These calculated values have been blurred a little, so none is exact.

Turning to the W(110)/VSi-ended V3Si(001) interface, the approximate r2SCAN+rVV10 work of separation amounts to 5.8 J/m².
This section concerns MoSi2(110)/Co2FeAl(111), whose work of separation in approximate r2SCAN+rVV10 is 4.56 J/m².
The work of separation for NbB2(10-11)/ZrSi2(001), according to approximate r2SCAN+rVV10, is about 2.7 J/m².
For a system consisting of V3B4(001)/KBrO3(11-20) (remark: this method failed a lab check: work of separation), the approximate r2SCAN+rVV10 work of separation is about 4.84 J/m².
Modelling P3m1 CuScS2(11-20) on F-43m SiC(110) with approximate r2SCAN+rVV10, one finds that the work of separation is about 1.71 J/m².
[approximate r2SCAN+rVV10] The work of separation for Pnma InSbS3(001) on Pnma MoO3(100) is about 0.27 J/m².
The approximate r2SCAN+rVV10 number for the work of separation of the Au(001)/LiTaO3(10−10) interface (remark: this method failed a lab check: a work of adhesion's change between two substrates) is about 0.17 J/m².
Question: For the Sb(0001)/polar orthorhombic hafnia-type HfO2(100) interface (remark: this method failed a lab check: a work of adhesion's change between two substrates), what is the work of separation in approximate r2SCAN+rVV10? Answer: about 1.13 J/m².
For the work of separation for P63/mmc Zr(0001) on I4mm BaSrTi2O6(100) [perovskite (110)] (remark: this method failed a lab check: work of separation), the approximate r2SCAN+rVV10 value is about 2.57 J/m².
For the work of separation for Fm-3m BaSe(100) on R-3m KPrTe2(10-14), the approximate r2SCAN+rVV10 value is 0.77 J/m².
